{"compound": "Ga3Pt4La2As(101) surface", "space_group": "P-4m2", "method": "ML-DFT (r2SCAN)", "surface energy [J/m2]": 1.1}
{"compound": "tetragonal SrWO4(001)/tetragonal CuAlS2(110) heterojunction", "method": "ML-r2SCAN+rVV10 with HSE06 band edges", "valence offset (film less substrate) [eV]": -3.2}
{"compound": "AgGaGeS4", "space_group": "I-4", "method": "ML-r2SCAN+rVV10", "mean lattice thermal conductivity with one isotope of each element at 300 K by the Boltzmann equation in r2SCAN [W/(m K)]": 2.7}
{"compound": "ordered CdSe0.25S0.75", "space_group": "Pmn2_1", "system": "P interstitial defect", "method": "an ML model of the study of a defect (r2SCAN, against HSE06's band edges)", "remark": "further charges may be stable", "defect's formation energy in mid-gap, under the growth that favours it [eV]": 2.3}
{"compound": "interface between YGa6 and CdTe(001)", "method": "ML-DFT (r2SCAN)", "interface energy [J/m²]": -0.1}
{"compound": "MnAuF7", "space_group": "P-1", "method": "ML-r2SCAN+rVV10", "electron effective mass [m_e]": 4}
{"compound": "AsCl3F6", "space_group": "P-1", "method": "ML-r2SCAN+rVV10", "predicted band gap [eV]": 2.9}
{"compound": "SHf3C2", "space_group": "P6_3/mmc", "method": "ML-DFT (r2SCAN)", "plasma frequency [eV]": 3.1}
{"compound": "AuCa3N(110) surface", "space_group": "Pm-3m", "method": "ML-r2SCAN+rVV10", "work function [eV]": 2.7}
{"compound": "PbSn3(SeO4)4F8", "space_group": "P1", "method": "ML-r2SCAN+rVV10", "shear modulus [GPa]": 22}
{"compound": "MoTiZnLiO6", "space_group": "R3", "method": "ML-r2SCAN+rVV10, from the Fermi surface", "mean plasma frequency [eV]": 2.4}
{"compound": "rhombohedral Sb2Te3(0001) covered by WC-type ZrTe(10-11)", "method": "ML-r2SCAN+rVV10", "remark": "this method failed a lab check", "work of separation [J/m²]": 1.4}
{"compound": "GaK3Cs6Sb4", "space_group": "P6_3/mmc", "method": "ML-r2SCAN and r2SCAN+rVV10", "static dielectric constant": 11}
{"compound": "SnSrF6(311) surface", "space_group": "Fm-3m", "method": "ML-DFT (PBEsol)", "surface energy [J/m2]": 0.4}
{"compound": "Sn28Ge4TeSe7S24", "space_group": "P-6m2", "method": "ML-r2SCAN+rVV10", "formation energy [eV/atom]": -0.4}
{"compound": "LaAl0.25Y0.75O3/PbZrO3 on Sr0.5Pb0.5HfO3(001)", "method": "an ML model of a dielectric-dependent hybrid + SOC", "remark": "this method failed a lab check", "electron barrier from the first layer into the second [eV]": -2.5}